Estimates, from a fitted model

# ML-estimated band gap [eV]; ML-estimated bulk modulus [GPa]
Zn6Hg6P2S13Cl4 2.63 41
NaSc5Sb4O18 4.51 180
Li3Bi2Br9 2.72 18
ZnSiAs1.99P0.01 1.83 76
indium iron manganese selenide In2Fe0.98Mn0.02Se4 1.23 37
CuPO3 3.62 34
sodium lithium calcium nitride Na0.9Li0.1CaN 1.87 64
HfS0.96Se1.04 1.50 37
CrNb(PbO3)2 (No. 221) 2.00 150
Tb4SnS7 2.07 74
CsSnTaS5 1.71 25
lithium magnesium vanadium sulfide LiMgVS4 1.55 41
BaPr0.8Ce0.2TlS3 2.19 41
europium chromium sulfide Eu3Cr4S9 1.09 80
cesium vanadium copper oxide CsVCuO4 1.86 39
rubidium scandium copper sulfide RbSc2CuS4 1.75 65